BaThInP3 (Cmcm); ML-r2SCAN meta-GGA (remark: without LO-TO splitting); highest-frequency Γ mode without LO–TO splitting: 323 cm⁻¹
ScMo2N3 (C2/m); ML-r2SCAN meta-GGA (remark: without LO-TO splitting); highest-frequency Γ mode without LO–TO splitting: 618 cm⁻¹
K2Zn2Si8O19 (C2); ML-r2SCAN meta-GGA (remark: without LO-TO splitting); highest-frequency Γ mode without LO–TO splitting: 1188 cm⁻¹
B5AsN4 (P2_1); ML-r2SCAN+rVV10 (remark: without LO-TO splitting); highest-frequency Γ mode without LO–TO splitting: 1331 cm⁻¹
SbScO3 (R3c); ML-r2SCAN meta-GGA (remark: without LO-TO splitting); highest-frequency Γ mode without LO–TO splitting: 707 cm⁻¹
Mn3Al4Mo6O24 (P-1); ML-r2SCAN+U+rVV10 (remark: without LO-TO splitting); highest-frequency Γ mode without LO–TO splitting: 853 cm⁻¹
Sr(OH)Br (P-1); ML-r2SCAN meta-GGA (remark: without LO-TO splitting); highest-frequency Γ mode without LO–TO splitting: 3775 cm⁻¹
Sr4In6Sb2O19 (P2_1/c); ML-r2SCAN meta-GGA (remark: without LO-TO splitting); highest-frequency Γ mode without LO–TO splitting: 734 cm⁻¹